Rough figures, taken from calculations and perturbed at random.

In the case of F-43m AlAs(100) on Pnma LaYO3(100), the interfacial work of separation from approximate r2SCAN+rVV10 is about 1.19 J m⁻².
Entry for CaTiO3(100) with an In(101) overlayer (remark: this method failed a lab check: a work of adhesion's change between two substrates): approximate r2SCAN+rVV10 interfacial work of separation = 0.2 J m⁻².
The approximate r2SCAN+rVV10 result for the interfacial work of separation of Cu(111) on Ta2Si(112) (CuAl2 structure) is about 3.51 J m⁻².
Approximate r2SCAN+rVV10 | P213 CoSi(100) on I4/mcm Mo5Si3(100) | interfacial work of separation | about 4.6 J m⁻²
The interfacial work of separation that approximate r2SCAN+rVV10 assigns to P21/c As2Se3(010) on Fm-3m PbSe(110) is about 1.04 J m⁻².
The approximate r2SCAN+rVV10 result for the interfacial work of separation of Y2Si2O7(111) with a Cr(110) overlayer (remark: the interface didn't stay intact; this method failed a lab check: a work of adhesion's change between two substrates) is 1.53 J m⁻².
Checked the approximate r2SCAN+rVV10 interfacial work of separation for P-3m1 HfS2(0001) on Ibam SiS2(100) and got 0.21 J m⁻².
With the approximate r2SCAN+rVV10 functional, the interfacial work of separation for Pm-3m RbAu(110) on Cmc21 BaMgF4(010) works out to 1.19 J m⁻².
The value we adopt for the approximate r2SCAN+rVV10 interfacial work of separation of P-4m2 CdZnTe2(100) [zincblende (110)] on F-43m Li2AgSb(100) is about 0.99 J m⁻².
Estimated interfacial work of separation for P4/mmm NbRu(111) on P42/mnm CoGa3(111) (approximate r2SCAN+rVV10): about 4.25 J m⁻².
The value we adopt for the approximate r2SCAN+rVV10 interfacial work of separation of F-43m BN(111)B on P63mc PbI2(0001) [4H polytype] is 0.67 J m⁻².
Method: approximate r2SCAN+rVV10; property: interfacial work of separation; structure: the P3_121 BaZnO2(01-12)/F-43m CdSe(100) interface; value: 1.1 J m⁻².
